# Neural-network predictions for real and hypothetical materials

Calculations on CuPtSnS4 (Imma) with ML-HSE06 yield a predicted band gap of 0.0 eV.

With ML-r2SCAN+rVV10, we obtain for non-crystalline Al0.78Hf0.22O1.61 (remark: a learned potential made the glass) a formation energy of -3.4 eV/atom.

Calculations on C22H14Cl2F4N6O2Zn (C2) with ML-r2SCAN+rVV10 yield a predicted band gap of 3.0 eV.

With ML-r2SCAN+rVV10 with HSE06 band edges, we obtain for the α-silicon nitride-type Si3N4(10−10)/Ti(0001) interface an electron barrier of 3.2 eV.

With ML-r2SCAN+rVV10, we obtain for orthorhombic MgSiN2(010) on top of monoclinic TiO(20-1) (remark: this method failed a lab check) a work of separation of 2.5 J/m².

With ML-r2SCAN+rVV10, we obtain for cubic Rh(110) on top of tetragonal BaTiO3(210) (remark: this method failed a lab check) a work of separation of 1.9 J/m².

Calculations on KZnAlAs2 (P3m1) (temperature: 300) with ML-r2SCAN yield a mean lattice thermal conductivity with one isotope of each element at 300 K by the Boltzmann equation in r2SCAN of 4 W/(m K).

Calculations on Sb4Te2S (R-3m) with ML-r2SCAN+rVV10 yield a shear modulus of 21 GPa.

Calculations on C18H12N2O4 (P-1) with ML-r2SCAN+rVV10 yield a bulk modulus of 15 GPa.

With ML-r2SCAN+rVV10, we obtain for the C-terminated WC(0001)/CuPd(110) interface (remark: this method failed a lab check) a work of separation of 4.6 J/m².

With ML-r2SCAN, we obtain for Y6Ir5Al7 (P63/mcm) a shear modulus of 57 GPa.

Calculations on a (001)-oriented surface of Cu4Ru2OsGa5 (P4/mmm) with ML-r2SCAN yield an adsorption energy of N by r2SCAN of 0.5 eV.

With ML-r2SCAN+rVV10, we obtain for non-crystalline silicon calcium oxynitride (Ca/(Si+Ca) = 0.15, N/(N+O) = 0.22) (remark: a learned potential made the glass) a Young's modulus of 94 GPa.

Calculations on the tetragonal TaO2(100)/tetragonal LuVO4(100) contact with ML-r2SCAN+rVV10 with HSE06 band edges (remark: this method failed a lab check) yield an electron barrier of 0.4 eV.

With ML-r2SCAN+rVV10 with HSE06 band edges, we obtain for the LaGaO3(120)/Pt(111) interface an electron barrier of 3.1 eV.

Calculations on RbNaPoCl6 (P312) with ML-r2SCAN+rVV10 yield a hole mass of 19 m_e.